## NaCd2GaSe4 (I-42m)
ML-DFT-r2SCAN results
remark: without LO-TO splitting
maximum zone-center phonon frequency (no LO-TO splitting): 248 cm⁻¹

## Ag2NpMn2O10 (Pnma)
ML-DFT-r2SCAN results
formation energy from the elements: -1.59 eV atom⁻¹